Approximate values from a learned model for possibly hypothetical materials (not simulated directly)

- Ba2 Ga3 Pd4 Si1 (P-4m2, no. 115): ML-r2SCAN imaginary part of the interband dielectric function at 1.5 eV 22.1
- Cu1 In4 Y5 (P4/mmm, no. 123): ML-r2SCAN imaginary part of the interband dielectric function at 1.5 eV 25.5
- B13 Co28 Er7 Ni20 Ta3 (Cmmm, no. 65): ML-r2SCAN imaginary part of the interband dielectric function at 1.5 eV 31.7
- NiMnIrTe (P4mm): ML-r2SCAN imaginary part of the interband dielectric function at 1.5 eV 22.5
- B1 Ga1 Ir2 (Imm2, no. 44): ML-r2SCAN imaginary part of the interband dielectric function at 1.5 eV 18.6
- As2 Mg1 Ni7 Te2 (I4/mmm, no. 139): ML-r2SCAN imaginary part of the interband dielectric function at 1.5 eV 28.9
- BiSB (P-6m2): ML-r2SCAN imaginary part of the interband dielectric function at 1.5 eV 1.15
- Mg9In2Hf (P4/mmm): ML-r2SCAN imaginary part of the interband dielectric function at 1.5 eV 41.0
- Nb3 Ni1 Ti3 (P21/m, no. 11): ML-r2SCAN imaginary part of the interband dielectric function at 1.5 eV 34.8
- N4 Sr1 Y1 Zn2 (Cmmm, no. 65): ML-r2SCAN imaginary part of the interband dielectric function at 1.5 eV 3.57
- BaY2Ni4Ga2 (C2/m): ML-r2SCAN imaginary part of the interband dielectric function at 1.5 eV 20.3
- Al7 Pd2 Sr3 (R-3m, no. 166): ML-r2SCAN imaginary part of the interband dielectric function at 1.5 eV 20.0
- YPd4MoZn2 (R-3m): ML-r2SCAN imaginary part of the interband dielectric function at 1.5 eV 24.3
- Ir2 Ru1 W1 (Ama2, no. 40): ML-r2SCAN imaginary part of the interband dielectric function at 1.5 eV 30.9
- CaPd3P (Aea2): ML-r2SCAN imaginary part of the interband dielectric function at 1.5 eV 22.1
- Bi1 C2 Y4 (Cmcm, no. 63): ML-r2SCAN imaginary part of the interband dielectric function at 1.5 eV 10.3
- Y2Al (P63/mmc): ML-r2SCAN imaginary part of the interband dielectric function at 1.5 eV 22.1
- La2 Ru1 Sr1 (P1, no. 1): ML-r2SCAN imaginary part of the interband dielectric function at 1.5 eV 21.6
- Pd2 Pt1 Sc3 Sn3 (P-62m, no. 189): ML-r2SCAN imaginary part of the interband dielectric function at 1.5 eV 28.1
- Ag5 S2 Te2 (C2/m, no. 12): ML-r2SCAN imaginary part of the interband dielectric function at 1.5 eV 7.2
- Cr1 In7 (Fm-3m, no. 225): ML-r2SCAN imaginary part of the interband dielectric function at 1.5 eV 37.9
- Co1 Ir3 Mo6 Ti9 Zn3 (Pnma, no. 62): ML-r2SCAN imaginary part of the interband dielectric function at 1.5 eV 36.8
- Mn3MgN (Pm-3m): ML-r2SCAN imaginary part of the interband dielectric function at 1.5 eV 17.7
- Au1 Ca1 Pt1 (I4mm, no. 107): ML-r2SCAN imaginary part of the interband dielectric function at 1.5 eV 22.6